Estimates, from a fitted model

ML-estimated band gap [electron volts]:
cubic Cs₂AgBiBr₂.₇₆I₃.₂₄ (space group Fm-3m, #225) | 2.03
P₀.₀₂C₀.₉₈ | 3.99
thallium oxide (Tl₆O₇) | 1.70
praseodymium hafnium sulfide (Pr₂HfS₅) | 1.54
Ga₁.₆Sb₀.₄Se₀.₃ | 0.67
lithium lanthanum thallium sulfide (LiLa₂TlS₄) | 2.62
yttrium iron tin oxide (YFeSn₂O₇) | 2.45
rubidium tin bromide (RbSnBr₃) | 2.20
Ba2CaTeSe6 | 1.59
zinc phosphide (ZnP) | 1.25
Ba3La2C5Cl2O15 | 6.04
La₂Eu₂SO₅ | 2.35
P₀.₉₇As₀.₀₃S₃ | 2.81
In₂BiSI₇ | 2.00
SiAg2S3 | 2.77
BrFeO₂Sb | 2.16